This document contains no calculations or measurements, only machine-learned estimates of what each named method would give. Some random noise has been added.

If you need the segregation energy (negative when the best interface site is more stable than a site inside the semiconductor) for an interface between Er and Si(001) containing a single Cu interstitial (remark: an idealized interface), ML-predicted r2SCAN gives -2.99 eV.
[ML-predicted r2SCAN] The relaxed film-substrate work of separation for the Co(0001)/WO3(001) (monoclinic tungsten trioxide structure) interface after the addition of C at a dose of 1.0e15 cm^-2 (remark: not checked against measurements) is 0.3 J/m2.
For the Mo_Sc substitutional defect immediately neighbouring a single Cl atom replacing O in Sc2O3 (Ia-3), the neutral-pair binding energy (positive when the pair is more stable than its separate neutral parts) at the ML-predicted HSE06 level of theory is 0.4 eV.
Method: ML-predicted HSE06; property: binding energy of the added interstitial; structure: the defect in Si made by adding an interstitial O atom to the vacancy-centred Sn3V cluster (remark: all defects neutral); value: 1.19 eV.
For the nearest-neighbour pair of the Cr_i defect and a single Zr interstitial in SiGe, ordered as zinc blende (the real alloy is random), ML-predicted HSE06 gives the neutral-state binding energy as 1.17 eV.
For Ge on a host lattice site placed at the TiRh3-on-Si(001) interface (remark: an idealized interface), the interface segregation energy (referenced to the dopant inside the semiconductor, negative if the best interface site attracts it) at the ML-predicted r2SCAN level of theory is about -0.3 eV.
Turning to Al on the Ge sublattice at an interface site in the Ta5Si3 (relaxed from COD 1528331)/Ge(001) stack (remark: an idealized interface), the ML-predicted r2SCAN minimum segregation energy (interface minus semiconductor interior, at the most favourable site) amounts to about -0.86 eV.
In this work, the pair binding energy (energy of the isolated neutral defects minus that of the neutral pair) for the first-neighbour pair formed by a single Ag atom replacing Hf and a single Mn interstitial in HfSiO4 (I41/amd) at the ML-predicted HSE06 level is 6.3 eV.
For reference, the ML-predicted r2SCAN relaxed work of adhesion for a film of Tl(0001) on Al-ended AlB2(0001) (aluminium diboride structure) with a sheet density of 1.1e15 C atoms per cm² at the interface (remark: not checked against measurements) is 1.07 J/m².
